Throughout this document, values are a machine-learned model's estimates of what the named functional would produce, not calculations or measurements. Some random noise has been added.

For the Cu(111)/N-terminated TaN(0001) (tungsten carbide type) interface with a sheet density of 1.9e14 S atoms per cm² (remark: this method has passed no lab check, and failed one on pairs that react), the film-substrate work of separation (including relaxation, with the impurity remaining on the surface where it is more stable) expected from estimated r2SCAN+rVV10 is 1.7 J m⁻².
For reference, the estimated r²SCAN best-site segregation energy for Al (fcc) on Si(111) with interstitial Fe at the interface (remark: an idealized interface) is -2.6 eV.
Entry for Pd in an interstitial position adjacent to a missing Si atom in zircon-type hafnium silicate: estimated HSE binding energy (positive if they attract) (between neutral defects) = 8.9 eV.
Turning to Sr on Si's site next to interstitial Fe in beta-Si3N4 (P63/m), the estimated HSE association energy (> 0 is attractive) for neutral pair from neutral constituents amounts to about 7.17 eV.
Within the estimated HSE approximation, the association energy (> 0 is attractive) for neutral defects for Bᵢ–Cd_Si in 3C-SiC (F4̄3m) takes the value 2.88 eV.
Here the film-substrate work of separation (including relaxation, with the impurity remaining on the surface where it is more stable) for Au(111)/zircon-structured YVO4(100) with B at a coverage of 0.92 ML between film and substrate (remark: not checked against measurements) is given by estimated r²SCAN as 0.6 J m⁻².
Result for Vac_Se-Ge_W in 2H-WSe2, estimated HSE level, pair binding energy for neutral pair from neutral constituents (positive if bound): 1.2 eV.
The estimated HSE prediction for the binding energy of the complex for neutral pair from neutral constituents (positive if bound) of a C–Mn defect pair (C_Si–Mnᵢ) in silicon-I is about 0.5 eV.
When interstitial O at the boundary between Si(110) and a film of ZrSi2 (remark: an idealized interface) is treated with estimated r²SCAN, the best-site segregation energy (interface minus semiconductor interior) is -0.4 eV.
The estimated r2SCAN+rVV10 result for the relaxed interfacial work of separation of the Ag(111)/Sr-terminated orthorhombic perovskite-structured SrHfO3(010) interface with C at a dose of 4.0e14 cm^-2 (remark: this method failed a lab check: a work of adhesion's change between two substrates) is 1.3 J m⁻².
With exchange and correlation described by estimated HSE, the binding energy of the complex (energy cost of separating the pair) for neutral pair from neutral constituents for the Sr_Ge-Fe_Si complex in zincblende Si0.5Ge0.5 (F-43m, cubic, compositionally ordered alloy) is 1.50 eV.
Within estimated HSE, the E_bind (positive = bound) for neutral pair from neutral constituents for Fe on Si's site next to interstitial Al in zinc-blende SiGe (F-43m, an ordered alloy) comes to 2.6 eV.
What does estimated r²SCAN give for the interface segregation energy (referenced to the dopant inside the semiconductor, negative if the best interface site attracts it) of interstitial Au where Cd meets Ge(001) (remark: an idealized interface)? about -2.7 eV.
For the work of separation of Hf-terminated aluminium diboride-structured HfB2(0001) coated with CuAu(101), with a sheet density of 1.2e15 S atoms per cm² at the boundary (remark: this method has passed no lab check, and failed one on pairs that react), estimated r2SCAN+rVV10 yields 0.9 J m⁻².
In this work, the pair binding energy for neutral pair from neutral constituents (energy cost of separating the pair) for a Mo–Ag defect pair (Mo(i)–Ag(i)) in monoclinic ZrO2 at the estimated HSE level is 0.1 eV.
The estimated HSE pairing energy (neutral defects, positive = bound) for a substitutional Be impurity at the Si site complexed with Fe in an interstitial position in zinc blende Si₀.₅Ge₀.₅ (F4̄3m, cubic, ordered alloy) is 2.0 eV.
